# Properties predicted by machine learning (not simulated directly)

compound & method & remark & electron barrier [eV] \\
\hline
molybdenum sesquisulfide/gallium nitride (0001) stack & ML-r²SCAN with HSE06 band edges & this method failed a lab check & 0.28 \\
La3In/silicon(111) stack, with As segregated at the interface & ML-r²SCAN with HSE06 band edges & this method failed a lab check & 0.33 \\
YRh2 on AlN(000-1) & ML-r²SCAN with HSE06 band edges & this method failed a lab check & 1.62 \\
Fe5Si3/zinc oxide (0001) stack & ML-r²SCAN with HSE06 band edges & this method failed a lab check & -0.49 \\
tantalum diboride/silicon(111) stack, with In segregated at the interface & ML-r²SCAN with HSE06 band edges & this method failed a lab check & 0.53 \\
LaGe on ZnTe(001) & ML-r²SCAN with HSE06 band edges & this method failed a lab check & 0.68 \\
Lu3Si5/4H-SiC(0001) stack & ML-r²SCAN with HSE06 band edges & this method failed a lab check & 1.28 \\
Y3Au2/AlGaAs2(001) stack & ML-r²SCAN with HSE06 band edges & this method failed a lab check & 0.53 \\
ScZn/germanium(001) stack & ML-r²SCAN with HSE06 band edges & this method failed a lab check & 0.28 \\
Y5Sn3/indium arsenide (001) stack & ML-r²SCAN with HSE06 band edges & this method failed a lab check & -0.60 \\
NbZn3/aluminum nitride (10-10) stack & ML-r²SCAN with HSE06 band edges & this method failed a lab check & 2.83 \\
HfRh/zinc oxide (10-10) stack & ML-r²SCAN with HSE06 band edges & this method failed a lab check & -0.30 \\